Surrogate-model predictions

According to ML-r²SCAN, palladium diffusing interstitially in monoclinic hafnium oxide (charge state +2) has a migration barrier of 3.7 eV.